Formula & Symmetry & Theory & Optical index n \\
\hline
Br$_{2}$Sr & Pbca & ML-HSE06 & 1.79 \\
Na3HfV2Se6 & C2/m & ML-r²SCAN, of the electrons alone, at long wavelengths & 2.83 \\
Li2CeP2 & P-3m1 & ML-HSE06 & 3.19 \\
CaMg2Al6Se12 & I-4 & ML-HSE06 & 2.19 \\
Cl$_{4}$ErLi & P2/c & ML-HSE06 & 1.71 \\
FeO$_{6}$Y$_{3}$ & P$\bar{4}$ & ML-r2SCAN & 2.06 \\
BiNa$_{2}$O$_{6}$Y & R3 & ML-HSE06 & 1.91 \\
As$_{4}$BeGe$_{2}$Mg & I$\bar{4}$ & ML-r2SCAN & 3.34 \\
Na3InF6 & R-3c & ML-r2SCAN & 1.376 \\
GaP3O9 & P21/c & ML-r2SCAN & 1.565 \\
Sn2Ge2O7 & P-1 & ML-HSE06 & 1.96 \\
CoLaO$_{6}$Se & P$\bar{3}$1c & ML-r²SCAN+U, of the electrons alone, at long wavelengths & 2.11 \\